Estimated by a model fitted to DFT

Compound; Symmetry; System; Theory; Remark; Result
wurtzite AlN; P63mc; As on Al's site next to Ti on Al's site; ML-predicted DFT-HSE06; shallow levels aren't counted; (+/0) thermodynamic transition level above the valence band edge 3.45 eV
monoclinic HfO2; P21/c; interstitial Be next to interstitial Fe; ML-predicted DFT-HSE06; shallow levels aren't counted; (0/2-) thermodynamic transition level above the valence band edge 5.37 eV
InGaZnO4; P2/m; Ti on Ga's site next to a vacancy of Ga, an ordered alloy; surrogate DFT-HSE06; shallow levels aren't counted; (+/-) thermodynamic transition level above the valence band edge 1.28 eV
cubic InP; F-43m, #216; Ga–O defect pair (Ga(P)–O(P)); surrogate DFT-HSE06; shallow levels aren't counted; (+/0) thermodynamic transition level above the valence band edge 0.58 eV
monoclinic ZrO2; P2_1/c, #14; Ge–Mn defect pair (Ge(Zr)–Mn(Zr)); estimated DFT-HSE06; shallow levels aren't counted; (0/-) thermodynamic transition level above the valence band edge 1.96 eV
α-quartz SiO2; P3221; Ga on Si's site next to interstitial H; ML-predicted DFT-HSE06; shallow levels aren't counted; (+/0) thermodynamic transition level above the valence band edge 0.23 eV
3C-SiC; F-43m, #216; Bi–Y defect pair (Bi(Si)–Y(Si)); surrogate DFT-HSE06; shallow levels aren't counted; (+/0) thermodynamic transition level above the valence band edge 0.29 eV
rutile TiO2; -; Si–Cu defect pair (Si(Ti)–Cu(i)); ML-estimated DFT-HSE06; shallow levels aren't counted; (2+/+) thermodynamic transition level above the valence band edge 1.76 eV